Approximate values from a learned model for possibly hypothetical materials

AgAsO3 (C2/m)
functional: ML-HSE06
electronic permittivity: 3.96

LiAlP2Se6 (P-31c)
functional: ML-r2SCAN
electronic permittivity by r2SCAN: 6.42

TbB4AsC2O14 (P-4, no. 81)
functional: ML-r2SCAN
electronic permittivity: 3.11

AgMgGaSe3 (Cc, no. 9)
functional: ML-r2SCAN
electronic permittivity by r2SCAN: 6.20

Cu2Ni3P2O10 (C2/c)
functional: ML-HSE06
electronic permittivity: 3.56

ordered PbHf0.5Zr0.5O3 (I4_1/a, no. 88)
functional: ML-HSE06
electronic permittivity: 5.39

Rb3GeTe3Se (P-1, no. 2)
functional: ML-HSEsol
electronic permittivity: 4.66

Na4Hf2MgBeTe8 (P2/m, no. 10)
functional: ML-r2SCAN
electronic permittivity by r2SCAN: 8.5

Hf2TeO3 (P2_1/c, no. 14)
functional: ML-r2SCAN
electronic permittivity by r2SCAN: 6.88

KNa2Sr3Mg3In3Se12 (Imma, no. 74)
functional: ML-r2SCAN
electronic permittivity: 6.07

K4TiNb4I6O29 (P6_3/mmc, no. 194)
functional: ML-r2SCAN
electronic permittivity by r2SCAN: 4.11

MgSF (C2/m, no. 12)
functional: ML-r2SCAN
electronic permittivity: 3.15

TlAg7Bi8Te2S14 (Pnma, no. 62)
functional: ML-r2SCAN
electronic permittivity: 13.2

CuGa3O6 (P-31m)
functional: ML-HSE06
electronic permittivity: 5.08

Y3ScO6 (Cmc2_1, no. 36)
functional: ML-HSE06
electronic permittivity: 3.78

KSr(SiO3)F (P-6m2, no. 187)
functional: ML-r2SCAN
electronic permittivity: 2.46

AcTl3HgAt4I (R-3, no. 148)
functional: ML-HSE06
electronic permittivity: 6.17

Sr6Be2ZnSb6 (R-3, no. 148)
functional: ML-r2SCAN
electronic permittivity by r2SCAN: 9.6

SrZnTe2 (I-42d)
functional: ML-HSE06
electronic permittivity: 6.44

SnS2O8 (P2_13, no. 198)
functional: ML-r2SCAN
electronic permittivity: 2.62

Li3CaVN3 (R-3, no. 148)
functional: ML-r2SCAN
electronic permittivity: 5.76

BaLa2In2Se7 (Pbam)
functional: ML-r2SCAN
electronic permittivity: 7.94

BiSbO4 (bismuth antimonate) (P2_1/c, no. 14)
functional: ML-r2SCAN
electronic permittivity: 5.05

C30H24CoN8O10 (P-1, no. 2)
functional: ML-r2SCAN+U and HSE06
electronic permittivity: 2.93

PdMg7O8 (P4/mmm, no. 123)
functional: ML-HSE06
electronic permittivity: 3.68

InSbTe3 (R3m, no. 160)
functional: ML-HSEsol
electronic permittivity: 22.7

CSbN3 (I2_12_12_1, no. 24)
functional: ML-HSE06
electronic permittivity: 4.58

Ni4MnO5 (I4/m)
functional: ML-r2SCAN+U and HSE06
electronic permittivity: 5.18

NaSrHfNbO6 (F-43m, no. 216)
functional: ML-r2SCAN
electronic permittivity by r2SCAN: 4.56

Cd2GeO4 (Pbam)
functional: ML-r2SCAN
electronic permittivity: 4.72

AgGaSe2 (AGSe) (Cc, no. 9)
functional: ML-HSE06
electronic permittivity: 7.03

ordered Rb1.5Na0.5MnO4 (P-3m1, no. 164)
functional: ML-HSE06
electronic permittivity: 2.91